Estimates, from a fitted model

For each compound: ML-estimated band gap energy [electron volts]; ML-estimated bulk modulus [GPa]; ML-estimated highest Raman-active frequency [cm⁻¹]; ML-estimated elastic modulus [gigapascals]; ML-estimated volume per atom [Å³]
Au3Al4Sr3O9F9 = 2.97 84 805 110 12.94
P2SeO2 = 3.43 12.1 967 24 19.44
Hg0.04Zn0.96S = 3.29 76 331 90 20.0
Fe2CoS4 = 0.46 79 378 100 15.84
SiH5C5Br3 = 4.05 7.5 3264 10 16.35
YKTe3O8 = 3.67 36.5 779 53 16.97
ZnMgGe2As4 = 1.29 66 314 80 23.5
Al0.8Cr0.2N (P6_3mc) = 3.59 190 799 310 10.10